Provenance: each value below was estimated by a machine-learned model emulating the named method, and none was calculated or measured. Some random noise has been added.

We report the ML-estimated r2SCAN+rVV10 relaxed separation work for wurtzite-type GaN(11-20) covered first with 1.43 ML of C and then with Sb(0001) (remark: this method failed its lab check) as 0.3 J/m2.
[ML-estimated HSE06] The pair binding energy for Sn on the Al sublattice adjacent to substitutional vanadium on the La site in rhombohedral LaAlO3 (remark: all defects neutral) is 0.9 eV.
For V5Si3 (relaxed from COD 1539602) on SiGe(110) with one Zn atom in an interstitial position at the interface (remark: an idealized interface), we find the ML-estimated r2SCAN interface segregation energy to be about -2.3 eV.
ML-estimated HSE06 pairwise binding energy for ZnSe containing Te substituting for Se and a vacant Zn site as nearest neighbours (remark: all defects neutral): 0.4 eV.
System: a single Ag atom replacing W immediately neighbouring a single Cr interstitial in bulk 2H-WSe2; functional: ML-estimated HSE06; neutral-state binding energy: 2.9 eV.
Next is In(101) bonded to HfO2(100) (polar orthorhombic hafnia structure) with 2.6 atoms/nm² of B in between (remark: not checked against measurements), where ML-estimated r2SCAN puts the interfacial work of separation (both surfaces relaxed, impurity retained by the one that binds it more strongly) at 0.4 J/m².
